Surrogate-model predictions

| crystal | method | remark | result |
|---|---|---|---|
| P63/mmc Ti2GaC(10-10) on P42/mnm TiO2(110) | ML-estimated r2SCAN+rVV10 | this method failed a lab check: work of separation | interface separation energy 1.9 J/m2 |
| LaPd$_{3}$(110)/Pd(100) junction | ML-estimated r2SCAN+rVV10 | - | interface separation energy 3.39 J/m2 |
| Na$_{2}$O(111)/Er$_{2}$O$_{2}$Se(0001) junction | ML-estimated r2SCAN+rVV10 | - | interface separation energy 0.91 J/m2 |
| In(101) on PtSi(011) (MnP structure) | ML-estimated r2SCAN+rVV10 | this method has passed no lab check, and failed one on pairs that react | work of interfacial separation per unit area 1.61 J/m2 |
| Pm-3m NiAl(110) on Pa-3 PdAs2(110) | ML-estimated r2SCAN+rVV10 | - | interface separation energy 1.89 J/m2 |
| ZrGe$_{2}$(010)/PbTe(110) junction | ML-estimated r2SCAN+rVV10 | this method failed a lab check: work of separation | interface separation energy 1.15 J/m2 |
| In(110)/KNbO$_{3}$(010) junction | ML-estimated r2SCAN+rVV10 | this method failed a lab check: work of separation | interface separation energy 0.56 J/m2 |
| CrB(010)/AlTaO$_{4}$(010) junction | ML-estimated r2SCAN+rVV10 | this method failed a lab check: work of separation | interface separation energy 1.98 J/m2 |
| Pnma TiB(101) on R-3m TlSbTe2(0001) | ML-estimated r2SCAN+rVV10 | this method failed a lab check: work of separation | interface separation energy 2.26 J/m2 |
| TiGa$_{3}$(001)/NbFeSb(100) junction | ML-estimated r2SCAN+rVV10 | this method failed a lab check: work of separation | interface separation energy 3.07 J/m2 |
| cubic HfO$_{2}$(110)/NaI(110) junction | ML-estimated r2SCAN+rVV10 | - | interface separation energy 0.77 J/m2 |
| NiAs(10$\bar{1}$0)/GaAs(110) junction | ML-estimated r2SCAN+rVV10 | this method failed a lab check: work of separation | interface separation energy 0.8 J/m2 |
| Ir(110)/YZn(100) junction | ML-estimated r2SCAN+rVV10 | - | interface separation energy 4.83 J/m2 |
| Li$_{2}$Te(110)/CuInS$_{2}$(110) junction | ML-estimated r2SCAN+rVV10 | - | interface separation energy 0.49 J/m2 |
| AuSn$_{4}$(001)/InGaO$_{3}$(10$\bar{1}$0) junction | ML-estimated r2SCAN+rVV10 | this method failed a lab check: work of separation | interface separation energy 0.85 J/m2 |
| Fm-3m Rb2Se(110) on Fm-3m NaBr(110) | ML-estimated r2SCAN+rVV10 | - | interface separation energy 0.52 J/m2 |
| Zr$_{5}$Si$_{3}$(0001)/TaN(11$\bar{2}$0) [P$\bar{6}$m2] junction | ML-estimated r2SCAN+rVV10 | - | interface separation energy 3.98 J/m2 |
| Pb(001) on a MoN(10$\bar{1}$0) substrate | ML-estimated r2SCAN+rVV10 | this method has passed no lab check, and failed one on pairs that react | work of interfacial separation per unit area 0.96 J/m2 |
| TiIr$_{3}$(110)/Cu$_{3}$TaS$_{4}$(110) junction | ML-estimated r2SCAN+rVV10 | this method failed a lab check: work of separation | interface separation energy 2.29 J/m2 |
| Co$_{2}$Si(100)/Sr$_{3}$SiO(010) junction | ML-estimated r2SCAN+rVV10 | this method failed a lab check: work of separation | interface separation energy 1.71 J/m2 |
| Hf$_{2}$Si(001)/ZrB$_{2}$(10$\bar{1}$1) junction | ML-estimated r2SCAN+rVV10 | - | interface separation energy 4.51 J/m2 |
| Zr(0001) on a MoO$_{2}$(100) substrate | ML-estimated r2SCAN+rVV10 | this method has passed no lab check, and failed one on pairs that react | work of interfacial separation per unit area 3.74 J/m2 |
| CaMg$_{2}$Bi$_{2}$(0001)/TlI(010) junction | ML-estimated r2SCAN+rVV10 | - | interface separation energy 0.41 J/m2 |
| Pm-3m MgAu(100) on I4/mmm Mn2Au(001) | ML-estimated r2SCAN+rVV10 | - | interface separation energy 3.18 J/m2 |
| Li(100)/rhombohedral Al$_{2}$O$_{3}$(0001) junction | ML-estimated r2SCAN+rVV10 | this method failed a lab check: work of separation | interface separation energy 2.17 J/m2 |
| Ni$_{2}$In$_{3}$(0001)/MoB$_{2}$(10$\bar{1}$4) junction | ML-estimated r2SCAN+rVV10 | - | interface separation energy 2.13 J/m2 |
| R-3m ScAlCO(01-12) on Fm-3m MgSe(100) | ML-estimated r2SCAN+rVV10 | - | interface separation energy 0.49 J/m2 |
| AlB2-type YSi$_{2}$(11$\bar{2}$0)/BAs(111)A junction | ML-estimated r2SCAN+rVV10 | this method failed a lab check: work of separation | interface separation energy 1.48 J/m2 |
| PrH$_{2}$(110)/ZrN(100) junction | ML-estimated r2SCAN+rVV10 | - | interface separation energy 1.38 J/m2 |
| BaZrO$_{3}$(110)/Sr$_{2}$SnS$_{4}$(100) junction | ML-estimated r2SCAN+rVV10 | - | interface separation energy 0.95 J/m2 |
| monoclinic MoO$_{2}$(010)/AuSn$_{4}$(010) junction | ML-estimated r2SCAN+rVV10 | - | interface separation energy 0.56 J/m2 |
| Nb$_{3}$Pt(111)/BaGeF$_{6}$(11$\bar{2}$0) junction | ML-estimated r2SCAN+rVV10 | this method failed a lab check: work of separation | interface separation energy 0.94 J/m2 |